Formula	Symmetry	Theory	Hole eff. mass (c direction) [m0]
Cs2CeBr6	R-3	ML-r2SCAN+rVV10	3.5
Tl2Ca3Cl8	R-3m	ML-DFT (r2SCAN)	2.21
Na₃Lu₄YAg₂O₁₀	R3̄m, #166	ML-DFT (r2SCAN)	7.0
Si₃VI₈	R3̄m, #166	ML-r2SCAN+U+rVV10	5.8
Gd₂BePdO₆	R3̄, #148	ML-r2SCAN+U	2.01
NaGa(SeO₄)₂	C2/m, #12	ML-DFT (r2SCAN)	4.6
Al₂TeSe₄	I4/m, #87	ML-DFT (r2SCAN)	1.42
NaCdF3	Pnma	ML-r2SCAN+U	3.9